Q: What does ML-hybrid DFT (HSE06) give for BaNp2F11 (space group Ima2)?
A: The high-frequency dielectric constant ε<sub>∞</sub> is 2.50.

Task: estimate the ML-DFT (r2SCAN) result for BaSn(AsO4)2 (space group C2/m).
Answer: high-frequency dielectric constant ε<sub>∞</sub> 3.03

Q: What does ML-DFT (r2SCAN) give for AgCu<sub>5</sub>P<sub>2</sub>S<sub>8</sub> (space group #6)?
A: The optical dielectric constant calculated with r2SCAN is 8.4.

Task: estimate the ML-r²SCAN+U+rVV10 and HSE06 result for MnO<sub>4</sub>Sn (space group #12).
Answer: high-frequency dielectric constant ε<sub>∞</sub> 5.07